Estimates, from a fitted model

# ML-estimated photoelectric work function [eV]
HfB6 (Pm-3m) = 5.0
TlIn0.4Sb0.6O2 = 4.6
VSi = 4.6
Al4S3 = 4.4
CH6NTeCl3 = 5.1
K6ZnSe4 = 3.4
Ti0.7Nb0.3 = 3.9
SrNi6 = 3.8